Rough figures, taken from calculations and perturbed at random

Calculations on a vacancy on the Hf sublattice as a nearest neighbour of substitutional Ti on the Hf site in HfO2 (space group Pca21) with approximate HSE06 (remark: Ti_Hf–v_Hf(+2) can rearrange into a lower defect; the host may rearrange around Ti_Hf–v_Hf(+2); the host may rearrange around Ti_Hf–v_Hf(0); Ti_Hf–v_Hf can rearrange into a lower defect) yield a +2/0 thermodynamic level (from VBM) of 0.32 eV.
With approximate HSE06, we obtain for C on the Si site paired with a F atom at an interstitial site in 4H-SiC (remark: the host may rearrange around C_Si–F_i(+1); C_Si–F_i can rearrange into a lower defect) a binding energy of the +1 complex of 1.18 eV.